Surrogate-model predictions

P4/mbm Mo3B2(110) deposited on P6_3/mmc Zr2InN(0001)
functional: estimated r2SCAN+rVV10
W_sep: 5.3 J m-2

Cu(001) on BiOCl(001) (matlockite structure)
functional: estimated r2SCAN+rVV10
remark: this method failed a lab check: a work of adhesion's change between two substrates
W_sep: 0.6 J m-2

R-3m B6P(10-11) deposited on Pm-3m CsAu(110)
functional: estimated r2SCAN+rVV10
W_sep: 1.1 J m-2

I4/mcm Ta2Ni(110) on F-43m InP(100)
functional: estimated r2SCAN+rVV10
remark: this method failed a lab check: work of separation
W_sep: 3.8 J m-2

I4_1md NbAs(001) deposited on Cmcm ZrSi(001)
functional: estimated r2SCAN+rVV10
W_sep: 3.7 J m-2

C2/m TaSb2(20-1) deposited on Pbcn FeAl3Si2(100)
functional: estimated r2SCAN+rVV10
W_sep: 1.6 J m-2

Fm-3m Pd(111) on F-43m NiMnSb(110)
functional: estimated r2SCAN+rVV10
W_sep: 3.6 J m-2

Pm-3n Nb3Sn(110) deposited on P4/mmm TlAlF4(001)
functional: estimated r2SCAN+rVV10
remark: this method failed a lab check: work of separation
W_sep: 1.1 J m-2

Im-3m W(110) on Cmcm VB(001)
functional: estimated r2SCAN+rVV10
W_sep: 5.6 J m-2

Pnma Ca2Sn(100) on P-3m1 CaMg2N2(10-11)
functional: estimated r2SCAN+rVV10
W_sep: 0.8 J m-2

Pm-3m CoAl(110) deposited on Fd-3m Si(110)
functional: estimated r2SCAN+rVV10
remark: this method failed a lab check: work of separation
W_sep: 3.3 J m-2

P6_3/mmc Os(10-10) deposited on P-3m1 Sb2Te(0001)
functional: estimated r2SCAN+rVV10
W_sep: 2.2 J m-2